{"compound": "Si/a-Al0.9Ba0.1O1.45 interface", "method": "ML-r2SCAN with hybrid band edges", "remark": "a learned potential made the glass; this method failed a lab check", "electron barrier [eV]": 1.6}
{"compound": "1L MoS2/a-Zn0.6Ho0.4O1.2 interface", "method": "ML-r2SCAN with hybrid band edges", "remark": "a learned potential made the glass; this method failed a lab check; 4f levels left out", "electron barrier [eV]": 1.7}
{"compound": "amorphous Si0.5Gd0.5O1.27N0.32 on Si3Ge", "method": "ML-r2SCAN with hybrid band edges", "remark": "a learned potential made the glass; this method failed a lab check", "electron barrier [eV]": 2.3}
{"compound": "SiGe/a-Tm0.7Be0.3O1.35 interface", "method": "ML-r2SCAN with hybrid band edges", "remark": "a learned potential made the glass; this method failed a lab check; 4f levels left out", "electron barrier [eV]": 2.4}
{"compound": "amorphous B0.7Sn0.3O1.65 on GaN", "method": "ML-r2SCAN with hybrid band edges", "remark": "a learned potential made the glass; this method failed a lab check", "electron barrier [eV]": 1.2}
{"compound": "amorphous Nd0.6Sc0.4O1.5 on InGaAs2", "method": "ML-r2SCAN with hybrid band edges", "remark": "a learned potential made the glass; this method failed a lab check; 4f levels left out", "electron barrier [eV]": 2.7}
{"compound": "amorphous Si2Tb2O7 on monolayer MoSe2", "method": "ML-r2SCAN with hybrid band edges", "remark": "a learned potential made the glass; this method failed a lab check; 4f levels left out", "electron barrier [eV]": 2.6}
{"compound": "InGaAs2/a-Ta0.7Ti0.3O2.35 interface", "method": "ML-r2SCAN with hybrid band edges", "remark": "a learned potential made the glass; this method failed a lab check", "electron barrier [eV]": 1.8}
{"compound": "GaN/a-Ho0.6Al0.4O1.5 interface", "method": "ML-r2SCAN with hybrid band edges", "remark": "a learned potential made the glass; this method failed a lab check; 4f levels left out", "electron barrier [eV]": 1.8}
{"compound": "1L MoS2/a-Al0.9Sr0.1O1.45 interface", "method": "ML-r2SCAN with hybrid band edges", "remark": "a learned potential made the glass; this method failed a lab check", "electron barrier [eV]": 2.6}
{"compound": "4H-SiC/a-GaO0.91N0.39 interface", "method": "ML-r2SCAN with hybrid band edges", "remark": "a learned potential made the glass; this method failed a lab check", "electron barrier [eV]": -1.2}
{"compound": "4H-SiC/a-Ta0.9Tm0.1O2.4 interface", "method": "ML-r2SCAN with hybrid band edges", "remark": "a learned potential made the glass; this method failed a lab check; 4f levels left out", "electron barrier [eV]": 0.3}
{"compound": "GaN/a-Lu0.7Si0.3O1.2N0.3 interface", "method": "ML-r2SCAN with hybrid band edges", "remark": "a learned potential made the glass; this method failed a lab check", "electron barrier [eV]": 1.8}
{"compound": "Ge/a-Si0.6Al0.4O1.8 interface", "method": "ML-r2SCAN with hybrid band edges", "remark": "a learned potential made the glass; this method failed a lab check", "electron barrier [eV]": 4.1}
{"compound": "amorphous Hf0.6Al0.4N1.2 on GaN", "method": "ML-r2SCAN with hybrid band edges", "remark": "a learned potential made the glass; this method failed a lab check", "electron barrier [eV]": 0.5}
{"compound": "4H-SiC/a-Y0.8Sc0.2O1.5 interface", "method": "ML-r2SCAN with hybrid band edges", "remark": "a learned potential made the glass; this method failed a lab check", "electron barrier [eV]": 0.0}